Within ML-r²SCAN, Ho₂Au₂Cu (P4/mbm) is found to have a resistivity at 300 K of 40.4 μΩ cm.